WSi<sub>2</sub>/Cd<sub>2</sub>SeTe(110) by ML-DFT-r2SCAN -> specific interfacial energy 2.0 J/m^2
PdH/c-BN(110) by ML-DFT-r2SCAN -> specific interfacial energy 2.8 J/m^2
Yb/3C-SiC(110) by ML-DFT-r2SCAN -> specific interfacial energy 1.3 J/m^2
Ni on 6H-SiC(000-1) by ML-DFT-r2SCAN -> specific interfacial energy 1.1 J/m^2
Ir<sub>2</sub>P/In<sub>2</sub>AsP(001) by ML-DFT-r2SCAN -> specific interfacial energy 0.8 J/m^2
Nb3Sn on GaAs(001) by ML-DFT-r2SCAN -> specific interfacial energy 0.5 J/m^2
RhSn/AlGaSb<sub>2</sub>(001) by ML-DFT-r2SCAN -> specific interfacial energy 0.5 J/m^2
NbIr on GaAs(001) by ML-DFT-r2SCAN -> specific interfacial energy 1.0 J/m^2
TiPdGe/InP(110) by ML-DFT-r2SCAN -> specific interfacial energy 0.6 J/m^2
AgZn/AlGaAs<sub>2</sub>(001) by ML-DFT-r2SCAN -> specific interfacial energy 0.8 J/m^2
NbCrN on 4H-SiC(0001) by ML-DFT-r2SCAN -> specific interfacial energy 0.4 J/m^2
Ni<sub>2</sub>B/InP(001) by ML-DFT-r2SCAN -> specific interfacial energy 1.0 J/m^2
Y<sub>3</sub>Si<sub>5</sub>/SiGe(110) by ML-DFT-r2SCAN -> specific interfacial energy 0.6 J/m^2
Nb3Sn on Ge(110) by ML-DFT-r2SCAN -> specific interfacial energy 0.5 J/m^2
PdCu<sub>3</sub>/AlGaAs<sub>2</sub>(110) by ML-DFT-r2SCAN -> specific interfacial energy 0.7 J/m^2
ZrIr<sub>2</sub>/H-terminated diamond(001) by ML-DFT-r2SCAN -> specific interfacial energy 2.4 J/m^2